LaCr0.98Mg0.02O3 has an ML-estimated linear thermal expansion coefficient that is 8 ×10⁻⁶ K⁻¹. Co2Bi8Se6O9 has an ML-estimated linear thermal expansion coefficient that is 15 ×10⁻⁶ K⁻¹.